Machine-learning estimates, not calculations

Formula & Space group & System & Functional & Result \\
\hline
quartz (SiO$_2$) & P3$_2$21 & Ca–S defect pair (Ca$_{\mathrm{Si}}$–S$_{\mathrm{O}}$) & surrogate DFT-HSE06 & binding energy of the complex for Ca$_{\mathrm{Si}}$′ + S$_{\mathrm{O}}^{×}$ -> (Ca$_{\mathrm{Si}}$–S$_{\mathrm{O}}$)′ (energy cost of separating the pair) 2.18 eV \\
zinc-blende GaAs & F-43m & Cd on Ga's site next to Re on Ga's site & ML-DFT-HSE06 & binding energy of the complex for Cd$_{\mathrm{Ga}}$′ + Re$_{\mathrm{Ga}}^{×}$ -> (Cd$_{\mathrm{Ga}}$–Re$_{\mathrm{Ga}}$)′ (energy cost of separating the pair) 0.1 eV \\
m-HfO$_2$ & - & Hf–N defect pair (Hf$_{\mathrm{O}}$–N$_{\mathrm{i}}$) & estimated DFT-HSE06 & binding energy of the complex for Fermi level in the middle of the gap (energy cost of separating the pair) 3.51 eV \\
diamond cubic Si & - & Ag–Li defect pair (Ag$_{\mathrm{Si}}$–Li$_{\mathrm{i}}$) & ML-estimated DFT-HSE06 & binding energy of the complex for Ag$_{\mathrm{Si}}$′′ + Li$_{\mathrm{i}}^{•}$ + e⁻ -> (Ag$_{\mathrm{Si}}$–Li$_{\mathrm{i}}$)′′ (energy cost of separating the pair) 1.22 eV \\
tungstenite (WS$_2$) & P6$_3$/mmc & O–Y defect pair (O$_{\mathrm{S}}$–Y$_{\mathrm{W}}$) & ML-DFT-HSE06 & binding energy of the complex for O$_{\mathrm{S}}^{×}$ + Y$_{\mathrm{W}}^{×}$ -> (O$_{\mathrm{S}}$–Y$_{\mathrm{W}}$)$^{×}$ (energy cost of separating the pair) 0.94 eV \\
alpha-GaN & - & S–Fe defect pair (S$_{\mathrm{N}}$–Fe$_{\mathrm{i}}$) & ML-predicted DFT-HSE06 & binding energy of the complex for S$_{\mathrm{N}}^{•}$ + Fe$_{\mathrm{i}}^{•}$ -> (S$_{\mathrm{N}}$–Fe$_{\mathrm{i}}$)$^{••}$ (energy cost of separating the pair) -0.7 eV \\
rutile TiO$_2$ & P4$_2$/mnm & Mg–Ni defect pair (Mg$_{\mathrm{Ti}}$–Ni$_{\mathrm{i}}$) & ML-predicted DFT-HSE06 & binding energy of the complex for Mg$_{\mathrm{Ti}}$′′ + Ni$_{\mathrm{i}}^{•}$ -> (Mg$_{\mathrm{Ti}}$–Ni$_{\mathrm{i}}$)′ (energy cost of separating the pair) 0.36 eV \\
cubic diamond (C) & - & In–C defect pair (In$_{\mathrm{C}}$–C$_{\mathrm{i}}$) & ML-estimated DFT-HSE06 & binding energy of the complex for In$_{\mathrm{C}}^{•}$ + C$_{\mathrm{i}}^{•}$ -> (In$_{\mathrm{C}}$–C$_{\mathrm{i}}$)$^{••}$ (energy cost of separating the pair) 4.07 eV \\